Rough figures, taken from calculations and perturbed at random

zinc-blende GeSi (F-43m, No. 216), defect pair of a C dopant on a Si site and a Ge vacancy defect, atomically ordered alloy | approximate HSE06 (remark: C_Si–v_Ge(0) can rearrange into a lower defect; C_Si–v_Ge(-1) can rearrange into a lower defect) | transition level above valence band (0/-1): 0.5 eV
monoclinic HfO2 (P21/c), Sn on Hf's site next to W on Hf's site | approximate HSE06 | transition level above valence band (+2/+1): 2.2 eV